Surrogate-model predictions

Formula	Functional	Remark	Work of interfacial separation per unit area [J m⁻²]
Rh(111) on CdF2(110) (fluorite structure)	surrogate r2SCAN+rVV10	this method failed a lab check: a work of adhesion's change between two substrates	1.22